ML estimates for possibly hypothetical materials.

At the ML model of the study of adsorption in HSE06+D4 (starting from r²SCAN's structures) level, Ti<sub>2</sub>Cr<sub>2</sub>C<sub>3</sub>(3 1 -1) (No. 12) shows a H* adsorption energy ΔE<sub>ads</sub> (hybrid DFT, HSE06+D4) of -1.05 eV.
According to ML-RPBE, elemental iron(0001) (No. 194) has an energy of hydrogen adsorption with the revised Perdew–Burke–Ernzerhof (RPBE) functional of -0.61 eV.
At the ML model of the study of adsorption in HSE06 (starting from r²SCAN+rVV10's structures) level, Nb<sub>4</sub>Ge<sub>2</sub>As(2 0 1) (No. 65) shows an energy of sulfur adsorption with the Heyd–Scuseria–Ernzerhof (HSE06) functional of -2.69 eV.
At the ML-r²SCAN level, Mg<sub>5</sub>Ga<sub>4</sub>Co<sub>2</sub>Ni<sub>5</sub>As<sub>4</sub>P<sub>3</sub>(0 0 1) (No. 12) shows an adsorption energy E<sub>ads</sub> of H at the r2SCAN level of -0.13 eV.
At the ML-RPBE level, PbTi<sub>2</sub>Mo<sub>14</sub>S<sub>31</sub>(0 0 1) (No. 1) shows an energy of hydrogen adsorption with the revised Perdew–Burke–Ernzerhof (RPBE) functional of -0.18 eV.
At the ML model of the study of adsorption in HSE06+D4 (starting from r²SCAN's structures) level, NaSr<sub>5</sub>GeSe<sub>5</sub>(1 0 1) (No. 6) shows a H* adsorption energy ΔE<sub>ads</sub> (hybrid DFT, HSE06+D4) of -0.01 eV.
According to an ML model of the study of adsorption in HSE06+D4 (starting from r²SCAN's structures), Hg<sub>2</sub>CdTe<sub>2</sub>S(1 1 0) (No. 44) has a ΔE<sub>ads</sub>(OH) at the HSE06-D4 level of 1.24 eV.
According to an ML model of the study of adsorption in HSE06 (starting from r²SCAN's structures), HfPbO<sub>4</sub>(0 1 0) (No. 65) has an energy of hydrogen adsorption with the Heyd–Scuseria–Ernzerhof (HSE06) functional of -1.57 eV.
At the ML model of the study of adsorption in HSE06+D4 (starting from r²SCAN's structures) level, Na<sub>3</sub>In<sub>20</sub>Cu<sub>2</sub>Si<sub>5</sub>Te<sub>25</sub>(10-14) (No. 166) shows a H* adsorption energy ΔE<sub>ads</sub> (hybrid DFT, HSE06+D4) of -0.67 eV.
At the ML-RPBE level, Zn<sub>2</sub>Fe<sub>4</sub>CoSb<sub>2</sub>W<sub>14</sub>(3 3 1) (No. 216) shows an energy of nitrogen adsorption with the revised Perdew–Burke–Ernzerhof (RPBE) functional of -1.72 eV.
According to ML-RPBE, the (103) surface of Zr2Se (P4/nmm) has an energy of nitrogen adsorption with the revised Perdew–Burke–Ernzerhof (RPBE) functional of -2.74 eV.
According to an ML model of the study of adsorption in HSE06+D4 (starting from r²SCAN's structures), Cu<sub>3</sub>Sr<sub>7</sub>(1 1 1) (No. 229) has a N* adsorption energy ΔE<sub>ads</sub> (hybrid DFT, HSE06+D4) of -1.25 eV.
At the ML-RPBE level, Y<sub>3</sub>ScGe<sub>2</sub>C(0 1 1) (No. 38) shows an energy of carbon adsorption with the revised Perdew–Burke–Ernzerhof (RPBE) functional of 1.96 eV.
At the ML model of the study of adsorption in HSE06+D4 (starting from r²SCAN's structures) level, PdRh<sub>7</sub>(2 2 1) (No. 51) shows a F* adsorption energy ΔE<sub>ads</sub> (hybrid DFT, HSE06+D4) of -0.04 eV.
At the ML model of the study of adsorption in HSE06+D4 (starting from r²SCAN's structures) level, PuAl<sub>7</sub>(1 1 0) (No. 225) shows a H* adsorption energy ΔE<sub>ads</sub> (hybrid DFT, HSE06+D4) of -0.39 eV.
According to an ML model of the study of adsorption in HSE06+D4 (starting from r²SCAN's structures), Ti<sub>3</sub>Sb<sub>2</sub>C<sub>2</sub>(1 1 3) (No. 115) has an O* adsorption energy ΔE<sub>ads</sub> (hybrid DFT, HSE06+D4) of -0.95 eV.